L-Mg2NF(102) surface, from the bulk band edges / ML-r2SCAN / VBM depth below vacuum: 4.13 eV
tetragonal ordered Mg0.2Zn0.8Te(100) surface (I-4m2, #119), from the bulk band edges / ML-HSE06 / VBM depth below vacuum: 5.76 eV
Sr2PBr (R-3m), (10-14) surface, from the bulk band edges / ML-r2SCAN / VBM depth below vacuum: 3.71 eV
monoclinic IrP2(001) surface (P21/c, #14), from the bulk band edges / ML-HSE06 / VBM depth below vacuum: 5.68 eV